* Sc3BiAsO (space group P21/m): ML-r²SCAN mean linear thermal expansion at 300 K 12 ppm/K
* CaMgO₁₂V₄ (space group P1): ML-r²SCAN mean linear thermal expansion at 300 K 9 ppm/K
* Cu₂La₂O₅ (space group Cc): ML-r²SCAN mean linear thermal expansion at 300 K 10 ppm/K
* Al₄Rh₅Zr (space group P4/mmm): ML-r2SCAN, quasi-harmonic to first order mean linear thermal expansion at 300 K by r2SCAN 8 10⁻⁶/K
* O₅PRbTe (space group P1̄): ML-r2SCAN, quasi-harmonic to first order mean linear thermal expansion at 300 K by r2SCAN 19 10⁻⁶/K
* Sc4W7Ge6 (space group Im-3m): ML-r²SCAN mean linear thermal expansion at 300 K 8 ppm/K
* Co₂FeSn₄ (space group Ibam): ML-r²SCAN mean linear thermal expansion at 300 K 15 ppm/K
* HfVN2 (space group I41/amd): ML-r2SCAN, quasi-harmonic to first order mean linear thermal expansion at 300 K by r2SCAN 6 10⁻⁶/K
* LaYIn6Sb8 (space group P-43m): ML-r2SCAN+rVV10 mean linear thermal expansion at 300 K 6 ppm/K
* Ge₃MgNi (space group Cmmm): ML-r2SCAN, quasi-harmonic to first order mean linear thermal expansion at 300 K by r2SCAN 15 10⁻⁶/K
* AsGaO₆Ti (space group P2₁/c): ML-r2SCAN, quasi-harmonic to first order mean linear thermal expansion at 300 K by r2SCAN 7 10⁻⁶/K
* MoO₆Y₂ (space group I4₁/acd): ML-r²SCAN mean linear thermal expansion at 300 K 10 ppm/K